Machine-learning estimates, not calculations

According to ML-estimated r2SCAN+rVV10, tetragonal CoPt(001) grown on tetragonal PrSF(001) (remark: this method failed a lab check: work of separation) has a work of interfacial separation of 2.17 J/m². According to ML-estimated r2SCAN+rVV10, cubic SrHg(100) grown on orthorhombic Y3Ge5(001) has a work of interfacial separation of 1.61 J/m². At the ML-estimated r2SCAN+rVV10 level, the Ni(001)/B-type pentoxide-structured Ta2O5(111) interface (remark: this method failed a lab check: a work of adhesion's change between two substrates) shows a work of separation (WoS) of 1.66 J/m². According to ML-estimated r2SCAN+rVV10, the Os(0001)/TiSi2(111) (C54 type) interface (remark: this method has passed no lab check, and failed one on pairs that react) has a work of separation (WoS) of 4.14 J/m². At the ML-estimated r2SCAN+rVV10 level, orthorhombic IrGe(101) grown on rhombohedral Sb2Te3(0001) (remark: this method failed a lab check: work of separation) shows a work of interfacial separation of 1.14 J/m². At the ML-estimated r2SCAN+rVV10 level, orthorhombic ZrSi(111) grown on tetragonal CuAlSe2(103) (remark: this method failed a lab check: work of separation) shows a work of interfacial separation of 1.49 J/m². At the ML-estimated r2SCAN+rVV10 level, Pnnm Pd2B(110) on P42/mnm ZnF2(110) (remark: this method failed a lab check: work of separation) shows a work of interfacial separation of 0.89 J/m². At the ML-estimated r2SCAN+rVV10 level, tetragonal InGaSb2(100) [zincblende (110)] grown on orthorhombic SrN6(001) shows a work of interfacial separation of 0.33 J/m². According to ML-estimated r2SCAN+rVV10, cubic FeRh(110) grown on orthorhombic Sr3SiO(100) (remark: this method failed a lab check: work of separation) has a work of interfacial separation of 1.53 J/m². According to ML-estimated r2SCAN+rVV10, R-3m RbNdSe2(10-14) on Pnnm FeAs2(010) has a work of interfacial separation of 0.4 J/m². According to ML-estimated r2SCAN+rVV10, the CoAl(110)/tugarinovite-structured MoO2(010) interface (remark: this method has passed no lab check, and failed one on pairs that react) has a work of separation (WoS) of 1.84 J/m². According to ML-estimated r2SCAN+rVV10, the Cu(111)/litharge-structured PbO(001) interface (remark: this method failed a lab check: a work of adhesion's change between two substrates) has a work of separation (WoS) of 0.77 J/m². According to ML-estimated r2SCAN+rVV10, cubic HoTl(100) grown on cubic YPt2(110) has a work of interfacial separation of 3.7 J/m². According to ML-estimated r2SCAN+rVV10, P-3m1 TiS2(0001) on C2/c GdNbO4(010) has a work of interfacial separation of 0.23 J/m². At the ML-estimated r2SCAN+rVV10 level, tetragonal TaP(101) grown on cubic NdSb(100) shows a work of interfacial separation of 1.77 J/m². At the ML-estimated r2SCAN+rVV10 level, Pm-3m TbMg(100) on Fm-3m Pd(111) shows a work of interfacial separation of 4.22 J/m². At the ML-estimated r2SCAN+rVV10 level, cubic InAs(110) grown on cubic KI(110) shows a work of interfacial separation of 0.24 J/m². At the ML-estimated r2SCAN+rVV10 level, hexagonal Ti(10-10) grown on tetragonal ZrH2(101) shows a work of interfacial separation of 3.17 J/m². According to ML-estimated r2SCAN+rVV10, hexagonal Ti3AlC2(0001) grown on cubic LuRh2(100) has a work of interfacial separation of 4.27 J/m². According to ML-estimated r2SCAN+rVV10, orthorhombic LaScO3(001) grown on orthorhombic LaGaO3(100) has a work of interfacial separation of 3.09 J/m². At the ML-estimated r2SCAN+rVV10 level, the Pb(001)/rock salt-structured TiC(110) interface (remark: this method has passed no lab check, and failed one on pairs that react) shows a work of separation (WoS) of 1.91 J/m². According to ML-estimated r2SCAN+rVV10, cubic Ir2P(110) grown on cubic CaS(100) (remark: this method failed a lab check: work of separation) has a work of interfacial separation of 1.05 J/m². At the ML-estimated r2SCAN+rVV10 level, P4/mmm MnGa(001) on P63/mmc Sm(0001) shows a work of interfacial separation of 2.7 J/m². According to ML-estimated r2SCAN+rVV10, hexagonal Cr2AlC(0001) grown on orthorhombic Ti3B4(001) has a work of interfacial separation of 4.05 J/m². According to ML-estimated r2SCAN+rVV10, hexagonal NbN(10-11) grown on hexagonal Mg(0001) has a work of interfacial separation of 2.33 J/m². According to ML-estimated r2SCAN+rVV10, tetragonal WSi2(101) grown on tetragonal Zr2Si(101) has a work of interfacial separation of 3.76 J/m². At the ML-estimated r2SCAN+rVV10 level, Pmmn RuB2(001) on P-6m2 MoP(0001) shows a work of interfacial separation of 4.8 J/m². At the ML-estimated r2SCAN+rVV10 level, Im-3m Na(110) on I-42d CuGaTe2(110) (remark: this method failed a lab check: work of separation) shows a work of interfacial separation of 1.09 J/m². At the ML-estimated r2SCAN+rVV10 level, tetragonal Cr5B3(112) grown on trigonal HfSe2(0001) (remark: this method failed a lab check: work of separation) shows a work of interfacial separation of 1.84 J/m². At the ML-estimated r2SCAN+rVV10 level, orthorhombic PdSi(111) grown on cubic Si(111) (remark: this method failed a lab check: work of separation) shows a work of interfacial separation of 2.52 J/m². According to ML-estimated r2SCAN+rVV10, cubic ScNiSb(110) grown on cubic RbH(110) has a work of interfacial separation of 1.36 J/m². At the ML-estimated r2SCAN+rVV10 level, cubic TbMg(100) grown on tetragonal Pd4Se(110) shows a work of interfacial separation of 4.13 J/m².